formula; space group; method; remark; result
FeSb2PNO5; No. 2; ML-DFT-r2SCAN; -; low-frequency dielectric constant 10.2
Zn2SiNiGe2N6; No. 2; ML-DFT-r2SCAN; -; ε_elec from r2SCAN 5.78
amorphous Al0.69Si0.31O1.487N0.112; -; an ML model of a learned potential; -; density 2.75 g/cm^3
Sr2CaSi2O7; C2/c; ML-DFT-HSE06; -; ε∞ 2.71
SiAg17Pt12W6; No. 38; ML-DFT-r2SCAN; -; ħω_p 3.24 eV
LaGa0.25Y0.75O3/strontium hafnate, pseudomorphic on BaTiO3(001); -; an ML model of a dielectric-dependent hybrid with spin–orbit coupling; this method failed a lab check; barrier height for electrons going from the first layer to the second layer -0.63 eV
Ge0.875Sn0.125/In0.3125Ga0.6875As0.9375P0.0625, pseudomorphic on InAs(001); -; ML-HSE06 with spin–orbit coupling; this method failed a lab check; barrier height for holes going from the first layer to the second layer 0.50 eV
ZrV2MoO10; P4/n; ML-r2SCAN+U; -; G 36.3 GPa